Approximate values from a learned model for materials that may not exist (not simulated directly).

## Sr2MgGa3AuO9 [C2/c]
ML-r²SCAN results
mean lattice thermal conductivity with one isotope of each element at 300 K by the Boltzmann equation in r2SCAN: 2.70 W/(m K)

## C$_{7}$H$_{12}$N$_{6}$ [P-1, triclinic], temperature: 300
ML-r²SCAN results
mean lattice thermal conductivity with one isotope of each element at 300 K by the Boltzmann equation in r2SCAN: 1.82 W/(m K)

## AgF$_{8}$K$_{3}$Rb$_{4}$ [R-3m, rhombohedral], T/K = 300
ML-r²SCAN results
isotopically pure lattice thermal conductivity: 1.02 W/(m K)

## CaF$_{6}$Sn [Fm-3m, cubic]
ML-r²SCAN results
mean lattice thermal conductivity with one isotope of each element at 300 K by the Boltzmann equation in r2SCAN: 2.82 W/(m K)

## La12FeSi3O20 [Pm], at 300 K
ML-r2SCAN+rVV10 results
isotopically pure lattice thermal conductivity: 2.01 W/(m K)

## Cl$_{4}$I$_{3}$NpSc [R-3, rhombohedral], temperature: 300
ML-r2SCAN+rVV10 results
mean lattice thermal conductivity with one isotope of each element at 300 K by the Boltzmann equation in r2SCAN: 1.02 W/(m K)

## MgNbOsGa [F-43m], temperature: 300
ML-r²SCAN results
mean lattice thermal conductivity with one isotope of each element at 300 K by the Boltzmann equation in r2SCAN: 10.0 W/(m K)

## Be2Sn2AsN3 [C2]
ML-r²SCAN results
mean lattice thermal conductivity with one isotope of each element at 300 K by the Boltzmann equation in r2SCAN: 23.1 W/(m K)

## sodium zirconate [Fddd, orthorhombic], T/K = 300
ML-r²SCAN results
isotopically pure lattice thermal conductivity: 5.0 W/(m K)

## CoO$_{8}$PbV$_{2}$ [R-3, rhombohedral], T/K = 300
ML-r2SCAN+U results
isotopically pure lattice thermal conductivity: 2.57 W/(m K)

## Na6Ta2Te7S [P2/c]
ML-r2SCAN+rVV10 results
mean lattice thermal conductivity with one isotope of each element at 300 K by the Boltzmann equation in r2SCAN: 0.39 W/(m K)

## BaMnO$_{4}$Rb [P2$_{1}$, monoclinic], T/K = 300
ML-r2SCAN+U results
isotopically pure lattice thermal conductivity: 0.71 W/(m K)

## InPaSe$_{3}$ [Cmcm, orthorhombic]
ML-r²SCAN results
mean lattice thermal conductivity with one isotope of each element at 300 K by the Boltzmann equation in r2SCAN: 0.73 W/(m K)

## Be$_{2}$NiO$_{3}$ [Cmc2$_{1}$, orthorhombic]
ML-r²SCAN results
mean lattice thermal conductivity with one isotope of each element at 300 K by the Boltzmann equation in r2SCAN: 25.3 W/(m K)

## B$_{5}$CuO$_{10}$Tm [Ibam, orthorhombic], T/K = 300
ML-r²SCAN results
isotopically pure lattice thermal conductivity: 5.2 W/(m K)

## lithium stannate [P4/mbm, tetragonal]
ML-r²SCAN results
mean lattice thermal conductivity with one isotope of each element at 300 K by the Boltzmann equation in r2SCAN: 4.2 W/(m K)

## GdRhSiO5 [C2/c], temperature: 300
ML-r²SCAN results
mean lattice thermal conductivity with one isotope of each element at 300 K by the Boltzmann equation in r2SCAN: 5.3 W/(m K)

## In$_{2}$K$_{2}$Rb$_{2}$S$_{5}$ [P-1, triclinic]
ML-r²SCAN results
mean lattice thermal conductivity with one isotope of each element at 300 K by the Boltzmann equation in r2SCAN: 0.48 W/(m K)

## Ag$_{2}$HgSe$_{4}$Si [I-4, tetragonal], temperature: 300
ML-r²SCAN results
mean lattice thermal conductivity with one isotope of each element at 300 K by the Boltzmann equation in r2SCAN: 0.261 W/(m K)

## BLaO$_{5}$S [P3$_{1}$, trigonal], T/K = 300
ML-r²SCAN results
isotopically pure lattice thermal conductivity: 2.52 W/(m K)

## Ra2Be3Cd5Te10 [R3m], temperature: 300
ML-r²SCAN results
mean lattice thermal conductivity with one isotope of each element at 300 K by the Boltzmann equation in r2SCAN: 0.89 W/(m K)

## CoInMgO$_{4}$ [Imma, orthorhombic], T/K = 300
ML-r2SCAN+U results
isotopically pure lattice thermal conductivity: 27.4 W/(m K)

## Al$_{4}$KNa$_{3}$Se$_{6}$ [C2/m, monoclinic], T/K = 300
ML-r2SCAN+rVV10 results
isotopically pure lattice thermal conductivity: 1.31 W/(m K)

## MgIn2SnSb4 [I-42m], at 300 K
ML-r2SCAN+rVV10 results
isotopically pure lattice thermal conductivity: 8.0 W/(m K)